A fitted model's guesses (not calculations)

tetragonal Sn2RuSe6 [I4/mmm, tetragonal]
functional: ML-r2SCAN+rVV10
remark: without LO-TO splitting
highest Γ-point phonon frequency: 262 cm^-1

monoclinic Ba3Er2Pu2PtO10 [C2/m, monoclinic]
functional: ML-DFT (r2SCAN)
remark: without LO-TO splitting
highest Γ-point phonon frequency: 686 cm^-1